Surrogate-model predictions

Compound	Theory	Remark	Interface separation energy [J/m²]
P63/mmc Zr(0001) on P4/mmm NbIr(100)	ML-predicted r²SCAN+rVV10	-	5.5
P-1 Nb2Se9(010) on Fdd2 Ba3P4(010)	ML-predicted r²SCAN+rVV10	-	0.9
C2/m CoGe (100) on top of R-3 BaSnF6 (01-12)	ML-predicted r²SCAN+rVV10	this method failed a lab check: work of separation	0.5
P63/mmc MnBi (10-10) on top of P-3m1 BaMg2Bi2 (0001)	ML-predicted r²SCAN+rVV10	this method failed a lab check: work of separation	0.6